Predictions of a model fitted to DFT for real and hypothetical materials (not calculations).

When cubic Ir4Ga3Al intermetallic in Im-3m, No. 229 is calculated with ML-DFT-r2SCAN, the ωp is 4.61 eV. When bilayer TaV2Se3 is calculated with ML-r2SCAN+rVV10 (remark: this method failed a lab check), the work of separation is 0.383 J m-2.